# Neural-network predictions for known or invented materials (not simulated directly)

We ran ML-r2SCAN+rVV10 with HSE06 band edges on F-43m GaAs(100) on Fm-3m CaTe(100) and found that its E<sub>c</sub>(GaAs) - E<sub>c</sub>(CaTe) is -0.03 eV.
When the RbSmSe<sub>2</sub> (10-14)/Zr<sub>3</sub>GeO<sub>8</sub> (101) interface is calculated with ML-r2SCAN+rVV10 with HSE06 band edges (remark: 4f levels left out), the E<sub>c</sub>(RbSmSe<sub>2</sub>) - E<sub>c</sub>(Zr<sub>3</sub>GeO<sub>8</sub>) is -0.71 eV.
When the NaF (100)/HfSe<sub>2</sub> (0001) interface is calculated with ML-r2SCAN+rVV10 with HSE06 band edges, the E<sub>c</sub>(NaF) - E<sub>c</sub>(HfSe<sub>2</sub>) is 5.11 eV.
We ran ML-r2SCAN+rVV10 with HSE06 band edges on the BiOBr (001)/CaMg<sub>2</sub>N<sub>2</sub> (10-11) interface and found that its E<sub>c</sub>(BiOBr) - E<sub>c</sub>(CaMg<sub>2</sub>N<sub>2</sub>) is -3.39 eV.
We ran ML-r2SCAN+rVV10 with HSE06 band edges on the CsF (100)/NbFeSb (100) interface, lattice match 2 and found that its E<sub>c</sub>(CsF) - E<sub>c</sub>(NbFeSb) is 1.24 eV.
We ran ML-r2SCAN+rVV10 with HSE06 band edges on the CaS (100)/B<sub>6</sub>P (10-11) interface and found that its E<sub>c</sub>(CaS) - E<sub>c</sub>(B<sub>6</sub>P) is -0.61 eV.
When the AgAlTe<sub>2</sub> (110)/GeSb<sub>2</sub>Te<sub>4</sub> (0001) interface is calculated with ML-r2SCAN+rVV10 with HSE06 band edges, the E<sub>c</sub>(AgAlTe<sub>2</sub>) - E<sub>c</sub>(GeSb<sub>2</sub>Te<sub>4</sub>) is 1.25 eV.
We ran ML-r2SCAN+rVV10 with HSE06 band edges on P4mm PbTiO3(100) on Pnma BaCeO3(010) and found that its E<sub>c</sub>(PbTiO<sub>3</sub>) - E<sub>c</sub>(BaCeO<sub>3</sub>) is -0.21 eV.